Machine-learning estimates, not calculations

compound	method	remark	work of separation [J/m²]
film of TiRe(111) on BiO2(111)	estimated r2SCAN+rVV10	this method failed a lab check: work of separation	6.8
film of Lu(0001) on PtSi(100)	estimated r2SCAN+rVV10	-	4.3
film of V3Si(100) on NbAu2(10-11)	estimated r2SCAN+rVV10	-	3.9
film of Ta2AlC(0001) on CsICl2(01-12)	estimated r2SCAN+rVV10	this method failed a lab check: work of separation	2.5
Fm-3m YH2(111) on I4/m Hf5Te4(110)	estimated r2SCAN+rVV10	-	1.1
P21/c Ba2TiO4(001) on Pnma CuSbS2(001)	estimated r2SCAN+rVV10	-	0.8
I4/mmm In(110) on P4/mmm TiAlN2(110) [rock salt (100)]	estimated r2SCAN+rVV10	-	0.8
film of ScSe(100) on MoC(10-11)	estimated r2SCAN+rVV10	-	2.7
film of Nb3S4(11-20) on Ni(111)	estimated r2SCAN+rVV10	-	2
film of cubic ZrO2(111) on rhombohedral LaAlO3(0001)	estimated r2SCAN+rVV10	-	1
R-3m Bi(0001) on P-3m1 Ba5Ta4O15(0001)	estimated r2SCAN+rVV10	this method failed a lab check: work of separation	0.3
film of Co2Si(101) on Cu3Sn(001)	estimated r2SCAN+rVV10	-	3.2